Surrogate-model predictions

| compound | theory | remark | result |
|---|---|---|---|
| Nb₃B₂(110) [P4/mbm] on Li₂O(111) [Fm3̄m] | ML-predicted r2SCAN+rVV10 | this method failed a lab check: work of separation | work per unit area to separate the interface into two free surfaces 1.63 J/m2 |
| LuRh₂(110) [Fd3̄m] on HfRu(100) [Pm3̄m] | ML-predicted r2SCAN+rVV10 | - | work per unit area to separate the interface into two free surfaces 5.25 J/m2 |
| PaAs(100) [Fm3̄m] on Ti₃Al(0001) [P6₃/mmc] | ML-predicted r2SCAN+rVV10 | - | work per unit area to separate the interface into two free surfaces 2.9 J/m2 |
| CoAl(110)/Hf-terminated orthorhombic perovskite-structured SrHfO₃(010) interface | ML-predicted r2SCAN+rVV10 | this method failed a lab check: a work of adhesion's change between two substrates | reversible work per unit area to separate the interface into two free surfaces 1.3 J/m2 |
| Mo₃B₂(100) [P4/mbm] on AgCl(100) [Fm3̄m] | ML-predicted r2SCAN+rVV10 | this method failed a lab check: work of separation | work per unit area to separate the interface into two free surfaces 2.43 J/m2 |
| Gd₂Ti₂O₇(110) [Fd3̄m] on MgTe₂(110) [Pa3̄] | ML-predicted r2SCAN+rVV10 | - | work per unit area to separate the interface into two free surfaces 0.63 J/m2 |
| Ru₂Si(001) [Pnma] on ZrSi(010) [Cmcm] | ML-predicted r2SCAN+rVV10 | - | work per unit area to separate the interface into two free surfaces 3.71 J/m2 |
| Fm-3m NaF(100) on P4/nmm LaSF(101) | ML-predicted r2SCAN+rVV10 | - | work per unit area to separate the interface into two free surfaces 0.34 J/m2 |
| Co₂B(110) [I4/mcm] on Cu₂ZnSiS₄(010) [Pmn2₁] | ML-predicted r2SCAN+rVV10 | this method failed a lab check: work of separation | work per unit area to separate the interface into two free surfaces 1.75 J/m2 |
| Ti₂O(101̄0) [P3̄m1] on LiNbO₃(112̄0) [R3c] | ML-predicted r2SCAN+rVV10 | this method failed a lab check: work of separation | work per unit area to separate the interface into two free surfaces 3.79 J/m2 |
| F-43m CdSe(100) on Fm-3m Li2O(111) | ML-predicted r2SCAN+rVV10 | - | work per unit area to separate the interface into two free surfaces 0.46 J/m2 |
| Ni₃P(110) [I4̄] on Sb(0001) [R3̄m] | ML-predicted r2SCAN+rVV10 | - | work per unit area to separate the interface into two free surfaces 1.18 J/m2 |
| SrMg(110) [Pm3̄m] on Ni₃P(100) [I4̄] | ML-predicted r2SCAN+rVV10 | - | work per unit area to separate the interface into two free surfaces 2.51 J/m2 |
| Ta₂C(0001) [P3̄m1] on NdCd(111) [Pm3̄m] | ML-predicted r2SCAN+rVV10 | - | work per unit area to separate the interface into two free surfaces 3.2 J/m2 |
| Nb₃Ge(100) [Pm3̄n] on PtGe(001) [Pnma] | ML-predicted r2SCAN+rVV10 | - | work per unit area to separate the interface into two free surfaces 3.53 J/m2 |
| Ni₃C(112̄3) [R3̄c] on CdP₂(110) [Pna2₁] | ML-predicted r2SCAN+rVV10 | this method failed a lab check: work of separation | work per unit area to separate the interface into two free surfaces 2.16 J/m2 |
| Pb(111)/rock salt-structured KCl(001) interface | ML-predicted r2SCAN+rVV10 | this method failed a lab check: a work of adhesion's change between two substrates | reversible work per unit area to separate the interface into two free surfaces 0.23 J/m2 |
| P-6m2 WC(11-20) on I4/mmm TiAl3(001) | ML-predicted r2SCAN+rVV10 | - | work per unit area to separate the interface into two free surfaces 4.41 J/m2 |
| Nb₃S₄(101̄0) [P6₃/m] on Ga₂O₃(101̄1) [R3̄c] | ML-predicted r2SCAN+rVV10 | this method failed a lab check: work of separation | work per unit area to separate the interface into two free surfaces 1.53 J/m2 |
| Fm-3m PtSn2(110) on P6/mmm VB2(10-12) | ML-predicted r2SCAN+rVV10 | - | work per unit area to separate the interface into two free surfaces 2.43 J/m2 |
| SiB₃(110) [Imma] on Cs₂HgO₂(110) [I4/mmm] | ML-predicted r2SCAN+rVV10 | - | work per unit area to separate the interface into two free surfaces 1.72 J/m2 |
| Ni₂Si(100) [Pnma] on SiO₂(101̄1) [P3₂21] | ML-predicted r2SCAN+rVV10 | this method failed a lab check: work of separation | work per unit area to separate the interface into two free surfaces 1.98 J/m2 |
| Ru₂B₃(101̄2) [P6₃/mmc] on Zr₂InN(0001) [P6₃/mmc] | ML-predicted r2SCAN+rVV10 | - | work per unit area to separate the interface into two free surfaces 4.99 J/m2 |
| Cu₃Ge(001) [Pmmn] on Ni₂In₃(101̄0) [P3̄m1] | ML-predicted r2SCAN+rVV10 | - | work per unit area to separate the interface into two free surfaces 2.28 J/m2 |